Estimates, from a fitted model

# ML-estimated volume per atom [Å³]
Co1 I6 Li3 O18: 14.01
Ga3 Pd2 Sc1: 16.17
Fe4 Mg5 Re12 Si6 Tb5: 16.78
Ba1 Bi2 Zn2: 29.6
Bi1 N4 Rb1 S4 Zr4: 18.99
VH5C6Se: 11.62
LuAg2: 20.1
YbP4 (P21/c): 19.43